Estimates, from a fitted model

Columns: ML-estimated highest phonon frequency ω_max [cm⁻¹]; ML-estimated thermal conductivity [W/(m K)]; ML-estimated Young's modulus [GPa]; ML-estimated melting point T_m [kelvin]; ML-estimated enthalpy of formation [eV/at.]
O14 Sc3 Sr1 Ta3 Zn1 | 870 1.79 184 1900 -3.3
As4 Cu3 O16 Sr3 | 940 2.66 85 1400 -1.9
Ce1 Fe1 O5 Si1 | 980 3.60 161 1800 -3.0
K2 S4 W1 | 490 1.31 17.9 900 -1.0
Tb0.46Y0.54P4 | 490 2.90 103 1400 -0.75
Ba2 O4 S1 | 1000 1.69 65 1600 -2.7
Cl7 Cs2 Er1 Pt1 | 340 0.57 21.9 910 -2.0
SrLa2O4 | 550 1.91 123 2300 -3.5
Ge2 Pd1 Rb2 [P-3m1] | 380 1.07 28.5 940 -0.33
Ba2 Co1 Se6 W1 | 280 0.60 56 1400 -1.2
C2 Mn1 Rb1 | 1600 6.7 59 1300 0.13
Br1 S1 Sc1 | 360 3.97 44.8 1400 -2.1
Co1 H12 O14 Rh2 S2 | 3100 1.94 58 700 -1.1
Cu2 H1 O5 Sb1 [P21/c] | 2200 3.67 112 1200 -1.2
H4 Li2 N9 P3 Sr3 | 2300 2.09 101 1200 -0.9
Bi2 Ru1 | 190 3.87 104 1000 0.08